Values estimated by a neural network.

With ML-DFT-r2SCAN, we obtain for the (11-22) Fe₃Al₂Ir surface (P6₃/mmc) a work function of 4.40 eV. Calculations on double-layer CuMo₂S₂O₆F₆ with ML-r2SCAN+rVV10 (remark: this method failed a lab check) yield an energy per unit area required to separate the layers of 0.268 J/m^2. Calculations on TiRu2O7 (P-1) with ML-r2SCAN+rVV10 yield an E_form of -1.74 eV atom⁻¹. With ML-r2SCAN+rVV10, we obtain for the tetragonal GeO₂(100)/trigonal La₂O₂S(0001) interface (remark: this method failed a lab check) a work per unit area to separate the interface into two free surfaces of 0.84 J/m^2. With ML-DFT-r2SCAN, we obtain for a MoNi₄/AlP(110) Schottky contact an interfacial energy γ of 0.65 J/m^2. With ML-r2SCAN+rVV10, we obtain for amorphous La₀.₅P₀.₂₁Ti₀.₁₈Ba₀.₁₁O₁.₇₄₅ (remark: a learned potential made the glass) a formation energy per atom of -3.44 eV atom⁻¹. With ML-r2SCAN with HSE06 band edges, we obtain for a Ge-for-As substitution (GeAs) in RhSbAs (P2₁/c) (growth conditions most conducive to defect formation) (remark: further charges may be stable) a formation energy with the Fermi level at midgap of 0.34 eV. With ML-DFT-r2SCAN, we obtain for Er₄NiGa₁₂ (Im-3m) an intrinsic resistivity at 300 K of 23.9 μΩ-cm. With an ML model of the study of adsorption in HSE06 (starting from r2SCAN+rVV10's structures), we obtain for the (12-31) Ag₂Fe₉Ti₃P₇ surface (P-6) an energy of adsorption of CO from the Heyd–Scuseria–Ernzerhof (HSE06) functional of -2.12 eV. With ML-DFT-r2SCAN, we obtain for amorphous SiO2/HfO2 with an oxide layer of 50% Ta and 50% W (remark: a learned potential made the glass; this method failed a lab check; the HfO2 is largely crystalline) a threshold voltage shift of -0.231 V. With ML-DFT-r2SCAN, we obtain for amorphous Fe₀.₆₃Cr₀.₁₃Si₀.₀₅B₀.₁₉ (remark: a learned potential made the glass) a ρ of 7.00 g/cm^3. With ML-DFT-r2SCAN, we obtain for the (100) surface of Fe2Pt (Pnma) a work function of 4.17 eV.